ML-r2SCAN with HSE06's shift predicts that amorphous Se87Lu13 oxynitride with 73% N (remark: a learned potential made the glass; this method failed a lab check) has an estimated Tauc band gap of 2.99 eV.
ML-r2SCAN meta-GGA predicts that MgAlCrO4 spinel [No. 74] has an estimated E_gap of 3.22 eV.
ML-HSE06 hybrid DFT predicts that BaCl2 (barium dichloride) [No. 225] has an electronic contribution to the dielectric constant of 2.79.
ML-r2SCAN meta-GGA predicts that amorphous Si82Al13Ti5 oxide (remark: a learned potential made the glass) has a ΔE_form of -2.94 eV atom⁻¹.
an ML model of a learned potential predicts that amorphous Ge35Si26Se39 has a density of 4.02 g/cm³.
an ML model of a dielectric-dependent hybrid+SOC predicts that the La0.5Bi0.5AlO3/LaAlO3 interface on a (001) SrTiO3 substrate (remark: this method failed a lab check) has a CBO (LaAlO3 − La0.5Bi0.5AlO3) of 1.02 eV.
ML-r2SCAN+D3 predicts that melt-quenched amorphous gallium-tellurium-selenium (19 at.% Ga, 47 at.% Te and 34 at.% Se) (remark: a learned potential made the glass) has an estimated band gap excluding tail states of 1.00 eV.
ML-HSE06 hybrid DFT gives KMgYbF6 [No. 15] an estimated E_gap of 6.34 eV.
an ML model of the study of adsorption in HSE06 (starting from r2SCAN's structures) predicts that the NiBiSb(110) surface [No. 31] has an energy of chlorine adsorption with the Heyd–Scuseria–Ernzerhof (HSE06) functional of -0.51 eV.
ML-r2SCAN+rVV10 gives Fm-3m RbCl(100) on P21/c Y2GeO5(010) (remark: this method failed a lab check) a separation work of 0.48 J m⁻².
ML-HSE06 hybrid DFT gives the Ta2RhO3F7(120) surface [No. 38] (from the bulk band edges) an ionisation energy of 8.74 eV.
ML-r2SCAN meta-GGA predicts that LuTl2O4Br [No. 123] (remark: without LO-TO splitting) has a maximum zone-center phonon frequency (no LO-TO splitting) of 568 1/cm.